GaAs₂O₆F (space group P2₁/c)
functional: ML-r2SCAN+rVV10
predicted E_gap: 3.15 eV

WRuGa₂Nb₆ (space group Cmcm), (130) slab
functional: an ML model of the study of adsorption in HSE06+D4 (starting from r2SCAN's structures)
chlorine adsorption energy E_ads at the HSE06-D4 level: -2.80 eV

tetragonal FePt(001)/rhombohedral KLaO₂(10-14) stack
functional: ML-r2SCAN+rVV10 with HSE06 band edges
remark: this method failed a lab check
φBn: 1.69 eV

CaAl13V6Cu (space group Cmcm), (010) surface
functional: ML-DFT (r2SCAN)
E_surf: 1.45 J m-2

TcPaGe (space group Pnma)
functional: ML-DFT (r2SCAN)
predicted E_gap: 0.00 eV

Au₃Ag₃Eu₂La₂ (space group Imma)
functional: ML-DFT (r2SCAN)
plasma energy ħω_p: 2.66 eV

CoBaO₃ (space group P6₃/mmc), cobalt–barium anti-site defect pair, charge: 0
functional: ML-DFT (r2SCAN)
swap energy ΔE_swap for two nearby atoms: 6.63 eV

Pt₃Nb/a-Al₂O₃ interface
functional: ML-DFT (r2SCAN)
remark: a learned potential made the glass; this method failed a lab check
metal gate effective work function: 4.89 eV

Co2AgTa (space group P63), Ag and Ta on each other's sites, charge: 0
functional: ML-DFT (r2SCAN)
swap energy ΔE_swap for two nearby atoms: 1.17 eV

SnRb₂Br₅I (space group I4mm)
functional: ML-hybrid DFT (HSE06)
predicted E_gap: 1.75 eV

Rb₂ZrI₆O₁₈ (space group R-3), I-site Te
functional: ML-hybrid DFT (HSE06)
remark: further charges may be stable
charge-state transition level (-/0) referenced to the VBM: 3.35 eV

Ta₂CoC₂ (space group R-3m), (10-14) slab
functional: ML-r2SCAN+rVV10
E_surf: 2.29 J m-2

Cu₂SiSe₃ (space group Cc), interstitial Rb
functional: an ML model of the study of a defect (r2SCAN, against HSE06's band edges)
remark: further charges may be stable
formation energy of the defect with the Fermi level at mid-gap, under growth conditions that favour it: 4.07 eV

Ti3Co9Pt4Rh8 (space group Pnma)
functional: ML-DFT (r2SCAN)
B0: 223 GPa

MoSi₂N₄ monolayer supported on Cu(100)
functional: ML-r2SCAN+rVV10 with HSE06 band edges
remark: this method failed a lab check
φBn: 0.13 eV

MnNb4Rh2O14 (space group P21), (102) surface
functional: ML-r2SCAN+U
E_surf: 1.23 J m-2

InICl₃ (space group I4/mmm)
functional: ML-r2SCAN+rVV10
me*: 1.72 m0

LiNbO₃(11−20) covered by Sr(001)
functional: ML-r2SCAN+rVV10
remark: this method failed a lab check
work of separation: 1.45 J m-2

amorphous Fe73P17W10
functional: ML-DFT (r2SCAN)
remark: a learned potential made the glass
formation energy: 0.00 eV atom⁻¹

bilayer LuHCl
functional: ML-r2SCAN+rVV10
remark: this method failed a lab check
work of separation: 0.236 J m-2

interface of β-AlInₓGa₁₋ₓO₃ (x = 0.25) with β-Al₀.₅In₀.₂₅Ga₁.₂₅O₃, strained to β-Ga₂O₃ (−201)
functional: an ML model of a dielectric-dependent hybrid with spin–orbit coupling
remark: this method failed a lab check
CBO (second layer − the first layer): -0.36 eV

WSe₂ monolayer supported on Sc(0001)
functional: ML-r2SCAN+rVV10 with HSE06 band edges
remark: this method failed a lab check
φBn: 0.69 eV

In₂Ga₅O₆ (space group P-31m), (11-21) slab
functional: an ML model of the study of adsorption in HSE06+D4 (starting from r2SCAN's structures)
oxygen adsorption energy E_ads at the HSE06-D4 level: 0.71 eV

Rh₆Ni₅V₃Al₂ (space group P-4m2), (001) slab
functional: ML-DFT (r2SCAN)
work function Φ: 4.45 eV

Mo₂BiO₇F (space group P-1), Bi-site vacancy
functional: ML-r2SCAN with HSE06 band edges
remark: further charges may be stable
charge-state transition level (-/0) referenced to the VBM: 1.28 eV

tetragonal AlGaAs₂(100) [zincblende (110)]/cubic Li₂Te(110) heterointerface, fit 2
functional: ML-r2SCAN+rVV10 with HSE06 band edges
VBO (film − the substrate): 0.81 eV

Al₂Zn₂LiNaSi₆S₆ (space group C2/m)
functional: ML-hybrid DFT (HSE06)
predicted E_gap: 1.29 eV

a-Co₅₃Ta₂₇Nb₂₀
functional: ML-DFT (r2SCAN)
remark: a learned potential made the glass; the modulus is about 15% above a fully relaxed glass's
modulus of elasticity: 152 GPa

RaPH (space group R3m)
functional: ML-r2SCAN+rVV10
me*: 0.42 m0

hexagonal MoSe₂(0001) on a cubic ZrCoBi(110) substrate
functional: ML-r2SCAN+rVV10
remark: this method failed a lab check
work of separation: 0.79 J m-2

GaSiIr₆ (space group P-3), (0001) slab
functional: ML-DFT (r2SCAN)
ΔE_ads(NH₃) at the r²SCAN level: -1.14 eV

Y₂Pd₅La (space group Immm), (100) slab
functional: ML-DFT (r2SCAN)
work function Φ: 3.55 eV